Machine-learning estimates, not calculations

monoclinic hafnium oxide, interstitial cobalt atom next to a strontium atom occupying a hafnium lattice site (Coᵢ–Sr_Hf) | ML-predicted HSE06 (remark: shallow levels aren't counted) | trap level Et − Ev (+1/0) 1.94 eV
3C-SiC in F-43m, Ge on Si's site next to I on Si's site | ML-predicted HSE06 (remark: shallow levels aren't counted) | trap level Et − Ev (+2/+1) 1.15 eV